Output of a DFT surrogate for real and hypothetical materials

When the (11-26) face of Ca21CdSn6Te28 (space group #148) is calculated with ML-r2SCAN, the specific surface energy is 0.4 J/m2.

When a Zr contact to BP (110) is calculated with ML-r2SCAN, the interfacial energy is -1.2 J/m2.

When the (10-2) face of Mn3Si4GeN9 (space group #11) is calculated with ML-r2SCAN, the specific surface energy is 1.6 J/m2.

We ran ML-r2SCAN+rVV10 on the PaO(OH)2 homobilayer (remark: this method failed a lab check) and found that its reversible work of separation per unit interface area is 0.76 J/m2.